Regarding Fe2Pd3Pb2, its ML-estimated lattice thermal conductivity is 0.466 W m⁻¹ K⁻¹.